A fitted model's guesses:

ML-r2SCAN+rVV10 with HSE06 band edges run on tetragonal BaO2(001)/cubic Si(110) junction, lattice match 3 finished: valence offset (film less substrate) = -0.6 eV
ML-r2SCAN+rVV10 run on melt-quenched amorphous Hf0.64In0.24Ta0.12O1.94 (remark: a learned potential made the glass) finished: Young's modulus = 133 GPa
ML-HSE06 on a learned potential's paths run on SnCu3O5 in P21/c, Va_O migration, ion charge: -2, path: the easiest finished: migration barrier = 0.9 eV
ML-DFT-r2SCAN run on MgBe2V2O8 in P-3 finished: bulk modulus = 118 GPa
ML-r2SCAN+U run on Na2GaNi2BF12 in Pm finished: bulk modulus = 55 GPa
ML-r2SCAN+rVV10 run on Ba8Sb4TeSe3 in R3m finished: formation energy = -1.8 eV/atom
ML-DFT-r2SCAN run on Ba4Nb2WO12 in R-3m, (0001) surface finished: ionization potential = 5.1 eV
ML-r2SCAN+rVV10 run on hexagonal Tm(0001)/cubic BaSnO3(110) interface, lattice match 2 (remark: this method failed a lab check) finished: work of separation = 4.5 J/m²
ML-DFT-HSE06 run on BaF2 in Fm-3m, K on Ba's site (remark: further charges may be stable) finished: transition level above valence band (0/-1) = 1.3 eV
an ML model of a dielectric-dependent hybrid + spin-orbit coupling run on YGa0.75Sc0.25O3/LaAl0.75Ga0.25O3 on YGa0.75Sc0.25O3(001) (remark: this method failed a lab check) finished: hole barrier from the first layer into the second = -0.2 eV
ML-DFT-r2SCAN run on CeRhGa2 in Cmcm finished: bulk modulus = 95 GPa
ML-r2SCAN+rVV10 with HSE06 band edges run on orthorhombic Sr3P4(100)/tetragonal Ba2TiSi2O8(110) junction, lattice match 2 finished: valence offset (film less substrate) = 3.9 eV
ML-r2SCAN with HSE06 band edges run on SrGaO5SF in P21, nickel at the gallium position (Ni_Ga) (remark: further charges may be stable) finished: transition level above valence band (0/-1) = 2.4 eV
ML-r2SCAN with HSE06's shift run on melt-quenched amorphous B0.62Ca0.21Si0.17OxNy (N/(N+O) = 0.59) (remark: a learned potential made the glass; this method failed a lab check) finished: predicted Tauc gap = 4.7 eV
ML-r2SCAN+rVV10 with HSE06 band edges run on P42/mnm MoO2(100) on Pnma SnSe(100) (remark: this method failed a lab check) finished: electron barrier = 1.1 eV
an ML model of the study of a defect (r2SCAN, against HSE06's band edges) run on BaGeSi3O9 in P-6c2, nitrogen at the oxygen position (N_O) (remark: further charges may be stable) finished: defect's formation energy in mid-gap, under the growth that favours it = 2.7 eV
ML-r2SCAN+U run on C8H16CoO12 in P-1, neutral vacant oxygen site (Va_O), in the oxygen-rich limit finished: formation energy = 3.0 eV
ML-r2SCAN+rVV10 run on CrAgP2Se6 in C2/c finished: bulk modulus = 32 GPa
ML-DFT-r2SCAN run on Cr in Im-3m, single tantalum impurity atom finished: heat of solution from its element = 0.6 eV
ML-r2SCAN+rVV10 with HSE06 band edges run on single-layer ZrNCl contacted by ZrSiSe (remark: this method failed a lab check) finished: electron barrier = 0.4 eV
ML-DFT-r2SCAN run on KSbBrF3 in P-1, 300 K finished: isotopically pure lattice thermal conductivity = 0.7 W/(m K)
ML-r2SCAN with HSE06 band edges run on TaV2 contact to 3C-SiC(110) (remark: this method failed a lab check) finished: electron barrier = 0.4 eV
an ML model of a dielectric-dependent hybrid + spin-orbit coupling run on KNbO3/SrHfxSn1−xO3 (x = 0.75) on a (001) KTaO3 substrate (remark: this method failed a lab check) finished: electron barrier from the first layer into the second = 3.3 eV
ML-r2SCAN+rVV10 run on amorphous Bi67Ni14Zn10Nb9 oxide (remark: a learned potential made the glass) finished: density = 7.8 g/cm³
ML-DFT-HSE06 run on Rb2BaGeS4 in I-42m finished: predicted band gap = 3.7 eV
ML-r2SCAN+rVV10 run on melt-quenched amorphous Ge15S7Se64Te14 (remark: a learned potential made the glass) finished: Young's modulus = 14 GPa
ML-DFT-r2SCAN run on ULi7O6 in R3 finished: hole mass = 47 m_e
ML-DFT-r2SCAN run on Ca3MgSN2 in P4/mmm finished: static dielectric constant = 19
ML-RPBE run on Nd2Ag2SnHg in I4mm, (001) surface finished: adsorption energy of H by RPBE = 0.1 eV
ML-DFT-r2SCAN run on Nb2Rb3SbO6F6 in P2/c finished: electronic permittivity = 3.2
ML-r2SCAN+rVV10 run on PrAg3Se3 in P-31m (remark: 4f levels left out) finished: predicted band gap = 1.2 eV
ML-DFT-r2SCAN run on ZrO2 with a MoTc metal gate (remark: a learned potential made the glass) finished: unrelaxed work of separation = 2.9 J/m²